formula	space group	theory	remark	result
amorphous B$_{0.59}$Si$_{0.41}$O$_{0.98}$N$_{0.48}$	-	ML-r²SCAN+rVV10	a learned potential made the glass	formation energy relative to the pure elements -2.06 eV atom⁻¹
PrScSiO$_{5}$	P$\bar{1}$, No. 2	ML-HSE06	-	optical permittivity ε$_{opt}$ 3.51
Li$_{4}$MgSi	P6/mmm, No. 191	ML-r²SCAN	-	predicted VBM–CBM gap 0.00 eV
junction between Mg$_{0.3125}$Cd$_{0.6875}$Se and Mg$_{0.875}$Cd$_{0.125}$Se grown on GaSb(001)	-	ML-HSE06+SOC	this method failed a lab check	CBO (Cd$_{0.125}$Mg$_{0.875}$Se − Cd$_{0.6875}$Mg$_{0.3125}$Se) 0.71 eV